Cs$_3$KFeCrO$_8$ (P3m1)
functional: ML-r²SCAN+U
centroid of the phonon DOS: 305 cm^-1

lithium metathioborate (LiBS$_2$) (Pna2$_1$)
functional: ML-r²SCANh
estimated band gap with SOC: 4.3 eV

Cs$_2$InBr$_5$ (Pnma)
functional: ML-r²SCAN+rVV10 shifted to the HSE06 gap
photon energy hν at the 10 per micron onset of direct absorption: 4.3 eV

Y$_2$RuZn$_2$ (P4/mbm)
functional: ML-DFT-r2SCAN
solar absorptivity of the opaque material: 39 %

Mg$_3$CdTe$_4$ (C222$_1$)
functional: ML-r²SCAN+rVV10
centroid of the phonon DOS: 145 cm^-1

Na3LiCl4 (I4/mmm)
functional: ML-r²SCAN shifted to the HSE06 gap
direct absorption coefficient at 589 nm: 0 per μm

BaNbSbO$_6$ (P$\bar{3}$1c), Nb-site Cr
functional: ML-DFT-HSE06
remark: further charges may be stable
E$_{CBM}$ - E(+1/0): 3.1 eV

HfV$_2$ON$_4$ (Cmcm)
functional: ML-DFT-HSE06
total magnetic moment per atom: 0.00 μ_B/atom